Estimates for ideal, clean interfaces

## Ce (001) in contact with LaScO3 (100)
surrogate r2SCAN+rVV10 results
remark: this method failed a lab check: a work of adhesion's change between two substrates
reversible work per unit area to separate the interface into two free surfaces: 1.7 J/m^2

## Sb2Se3 (100) with a BaZnOS (010) overlayer
surrogate r2SCAN+rVV10 results
work per unit area to separate the interface into two free surfaces: 0.33 J/m^2

## TiIr3 (111) with a Mo2C (010) overlayer
surrogate r2SCAN+rVV10 results
work per unit area to separate the interface into two free surfaces: 5.08 J/m^2

## Rb2Te (110) with a Rb2HgO2 (001) overlayer
surrogate r2SCAN+rVV10 results
work per unit area to separate the interface into two free surfaces: 0.19 J/m^2

## AuZn (110) with an IrSi (010) overlayer
surrogate r2SCAN+rVV10 results
work per unit area to separate the interface into two free surfaces: 2.73 J/m^2

## Na2O (111) with a CuS (0001) overlayer
surrogate r2SCAN+rVV10 results
remark: this method failed a lab check: work of separation
work per unit area to separate the interface into two free surfaces: 0.95 J/m^2

## P63/mmc TaS2(0001) on Cmcm Ca3VN3(010)
surrogate r2SCAN+rVV10 results
remark: this method failed a lab check: work of separation
work per unit area to separate the interface into two free surfaces: 1.51 J/m^2

## Yb (110) with an Y2BiO2 (101) overlayer
surrogate r2SCAN+rVV10 results
work per unit area to separate the interface into two free surfaces: 1.81 J/m^2